ML-r²SCAN predicts that the (105) surface of ScSn2 (I41/amd) has a work function φ of 4.08 eV.